Predictions of a model fitted to DFT for materials that may not exist:

Ca-Hf-Zr-Pd compound Ca2HfZrPd4 (Immm) by ML-DFT-PBEsol => phonon-limited resistivity at 300 K 20 μΩ cm
zirconium manganese antimonide Zr6MnSb2 (P-62m) by ML-DFT-r2SCAN => phonon-limited resistivity at 300 K 78 μΩ cm
Ce-Cu-Sn compound CeCuSn (P6_3/mmc) by ML-DFT-r2SCAN => phonon-limited resistivity at 300 K 54 μΩ cm
hafnium antimonide Hf4Sb3 (R-3m) by ML-DFT-r2SCAN => phonon-limited resistivity at 300 K 50 μΩ cm
calcium lanthanum nitride CaLa4N4 (I4/m) by ML-DFT-r2SCAN => phonon-limited resistivity at 300 K 75 μΩ cm
Ir3Al2Si4 (Cmcm) by ML-DFT-r2SCAN => phonon-limited resistivity at 300 K 24 μΩ cm
HfRhNZn (F-43m) by ML-PBEsol with spin–orbit coupling => phonon-limited resistivity at 300 K 39 μΩ cm
NiAgTe2Pd16Se2 (C2/m) by ML-DFT-r2SCAN => phonon-limited resistivity at 300 K 53 μΩ cm
BaPtIn2 (Cmcm) by ML-PBEsol with spin–orbit coupling => phonon-limited resistivity at 300 K 32 μΩ cm
Zr3WMn8 (P1) by ML-DFT-PBEsol => phonon-limited resistivity at 300 K 201 μΩ cm
neodymium titanium telluride Nd4Ti3Te6 (P1) by ML-DFT-r2SCAN => phonon-limited resistivity at 300 K 157 μΩ cm
SmTaB4 (P6/mmm) by ML-DFT-PBEsol => phonon-limited resistivity at 300 K 8 μΩ cm
rhodium copper antimonide RhCuSb2 (P-3m1) by ML-PBEsol with spin–orbit coupling => phonon-limited resistivity at 300 K 15 μΩ cm
La-Pd-Mg compound LaPd2Mg2 (P4/nmm) by ML-DFT-r2SCAN => phonon-limited resistivity at 300 K 35 μΩ cm
lanthanum thorium nitride La8ThN6 (R-3) by ML-DFT-r2SCAN => phonon-limited resistivity at 300 K 68 μΩ cm
yttrium silver germanide YAgGe (P-62m) by ML-DFT-r2SCAN => phonon-limited resistivity at 300 K 58 μΩ cm
lanthanum aluminum germanide La4AlGe3 (Pmm2) by ML-DFT-r2SCAN => phonon-limited resistivity at 300 K 75 μΩ cm
TaNbFe2 (R-3m) by ML-DFT-PBEsol => phonon-limited resistivity at 300 K 61 μΩ cm
Zn-Be-Al compound ZnBe4Al (R3m) by ML-DFT-r2SCAN => phonon-limited resistivity at 300 K 7 μΩ cm
Y3Mn2P3N2 (P6_3/mmc) by ML-DFT-r2SCAN => phonon-limited resistivity at 300 K 99 μΩ cm
HfAu (Fm-3m) by ML-DFT-PBEsol => phonon-limited resistivity at 300 K 27 μΩ cm
Th2Zn (I4/mmm) by ML-DFT-r2SCAN => phonon-limited resistivity at 300 K 34 μΩ cm
Y-La-Pd compound YLa2Pd6 (Cm) by ML-DFT-r2SCAN => phonon-limited resistivity at 300 K 26 μΩ cm
Ce3Ni6Zn2 (Im-3m) by ML-DFT-r2SCAN => phonon-limited resistivity at 300 K 108 μΩ cm
KCoAs (P4/nmm) by ML-DFT-r2SCAN => phonon-limited resistivity at 300 K 25 μΩ cm
Zr-Mo compound ZrMo2 (P6_3/mmc) by ML-DFT-r2SCAN => phonon-limited resistivity at 300 K 22 μΩ cm
La-Au compound LaAu5 (I4_1/amd) by ML-DFT-r2SCAN => phonon-limited resistivity at 300 K 35 μΩ cm
Ho2Lu2Sn12PdPt (Cm) by ML-DFT-r2SCAN => phonon-limited resistivity at 300 K 32 μΩ cm
Sc4Be5P2 (P-3m1) by ML-DFT-r2SCAN => phonon-limited resistivity at 300 K 30 μΩ cm
titanium ruthenium osmium arsenide Ti3Ru2OsAs3 (Amm2) by ML-DFT-r2SCAN => phonon-limited resistivity at 300 K 208 μΩ cm
TbCuIn (Fmm2) by ML-DFT-r2SCAN => phonon-limited resistivity at 300 K 40 μΩ cm
Y-Os compound YOs2 (Fd-3m) by ML-DFT-PBEsol => phonon-limited resistivity at 300 K 91 μΩ cm